Neural-network predictions for real and hypothetical materials (not first-principles results).

| Compound | Symmetry | System | Theory | Remark | Result |
|---|---|---|---|---|---|
| (0001) CdMoTe$_{2}$ surface | No. 166 | - | ML-r2SCAN+rVV10 | - | work function 4.3 eV |
| InAgPt3Au3 | P4mm | - | ML-DFT (PBEsol) | - | resistivity at 300 K 6 μΩ cm |
| (01-1) BaMnAs$_{2}$O$_{7}$ surface | No. 2 | from the bulk band edges | ML-r2SCAN+U | - | ionization potential 6.1 eV |
| Ni$_{5}$Pt$_{2}$O$_{8}$ | No. 2 | - | ML-r2SCANh | - | estimated band gap 1.3 eV |
| Cs$_{10}$Bi$_{12}$Sb$_{18}$Pd$_{3}$O$_{2}$ | No. 1 | - | ML-r2SCAN+rVV10 | - | electron effective mass 1.1 m_e |
| Co$_{3}$(TeO$_{3}$)$_{2}$Br$_{2}$ | No. 12 | - | ML-r2SCAN+rVV10 | without LO-TO splitting | highest zone-center phonon 802 cm-1 |
| Zn2As2O7 | C2/c | - | ML-r2SCAN and r2SCAN+rVV10 | - | static dielectric constant 9 |
| SiB$_{3}$(010) (Imma) on top of Na$_{2}$Se(110) (Fm-3m) | - | - | ML-r2SCAN+rVV10 with HSE06 band edges | - | valence offset (film less substrate) 1.3 eV |
| Zn2Pd3Ir4 | C2/m | - | ML-DFT (r2SCAN) | - | plasma frequency 3.7 eV |
| BiSb$_{7}$Se$_{12}$ | No. 12 | - | ML-r2SCAN and r2SCAN+rVV10 | - | static dielectric constant 118 |
| Cd$_{0.3125}$Hg$_{0.6875}$Te/MgSe heterostructure, coherently strained to (001)-oriented MgSe$_{0.3125}$Te$_{0.6875}$ | - | - | ML-HSE06+SOC | this method failed a lab check | hole barrier from the first layer into the second 1.7 eV |
| SnB$_{4}$O$_{7}$ (tin tetraborate) | No. 31 | tin-site indium (In$_{\mathrm{Sn}}$) | ML-DD-RSH-CAM | further charges may be stable | transition level above valence band (+1/0) 1.9 eV |
| CaTiO$_{3}$(010) (Pnma) covered by Ni$_{3}$P(110) (I-4) | - | - | ML-r2SCAN+rVV10 with HSE06 band edges | this method failed a lab check | electron barrier 0.6 eV |
| CuAu(101) on Al-ended LiAlO2(101) (γ-LiAlO2 structure) | - | - | ML-r2SCAN+rVV10 with HSE06 band edges | - | electron barrier 3.5 eV |
| amorphous SiO$_{2}$/HfO$_{2}$ with a dipole layer of Zr oxide (3.6×10¹⁴ cations/cm²) | - | - | ML-DFT (r2SCAN) | a learned potential made the glass; this method failed a lab check; the HfO2 is largely crystalline | threshold shift -0.09 V |
| RbAlHF$_{3}$ | No. 65 | - | ML-r2SCAN+rVV10 | - | estimated band gap 6.5 eV |
| P3121 Te(10-10) on P-4m2 Si3Ge(112) [diamond structure (110)] | - | - | ML-r2SCAN+rVV10 with HSE06 band edges | - | valence offset (film less substrate) 0.3 eV |
| GeNbSbO$_{5}$ | No. 62 | - | ML-r2SCAN+rVV10 | - | formation energy -2.0 eV/atom |
| MnSnMoO$_{6}$ | No. 102 | - | ML-r2SCAN+U | - | hole mass 3.2 m_e |
| S$_{21}$Se$_{40}$Si$_{13}$Sn$_{20}$Te$_{6}$ glass | - | - | an ML model of a learned potential | - | density 4.1 g/cm³ |
| CaSb$_{2}$S$_{4}$ | No. 62 | sulfur antisite on the calcium site (S$_{\mathrm{Ca}}$) | ML-r2SCAN+rVV10 with HSE06 band edges | further charges may be stable | transition level above valence band (+1/0) 0.5 eV |
| BaCd$_{2}$O$_{3}$ | No. 44 | - | ML-hybrid DFT (HSE06) | - | estimated band gap 1.7 eV |
| LiVO2 | Pmm2 | - | ML-hybrid DFT (HSE06) | - | estimated band gap 2.4 eV |
| (110) Hf$_{2}$Re$_{3}$O$_{2}$N$_{8}$H$_{5}$ surface | No. 8 | - | ML-r2SCAN+rVV10 | - | ionization potential 4.4 eV |